Surrogate-model predictions

At the ML-r2SCAN+rVV10 level, R-3m Ca2PI(0001) on I-42d AgAlTe2(101) shows a work of separation per unit area of 0.22 J/m2.
At the ML-r2SCAN+rVV10 level, Nb₅Ge₃ (110) (I4/mcm) on a V₂GaC (0001) (P6₃/mmc) substrate shows a work of separation per unit area of 4.91 J/m2.
At the ML-r2SCAN+rVV10 level, Pm-3m Sr3BiN(100) on Pnna GeAsSe(001) shows a work of separation per unit area of 1.11 J/m2.
According to ML-r2SCAN+rVV10, Fm-3m Al(100) on P42/mnm TaO2(101) has a work of separation per unit area of 1.81 J/m2.
According to ML-r2SCAN+rVV10, Ag₂F (10-10) (P-3m1) on a FeNi₃ (110) (Pm-3m) substrate has a work of separation per unit area of 2.3 J/m2.
According to ML-r2SCAN+rVV10, Li (110) (Im-3m) on a NdSe (100) (Fm-3m) substrate has a work of separation per unit area of 0.88 J/m2.
According to ML-r2SCAN+rVV10, I4/mmm HfH2(101) on Pnma Pt2Ge3(001) has a work of separation per unit area of 2.38 J/m2.
According to ML-r2SCAN+rVV10, the TaB (111)/Sc (0001) interface (remark: this method has passed no lab check, and failed one on pairs that react) has an interface separation energy of 4.12 J/m2.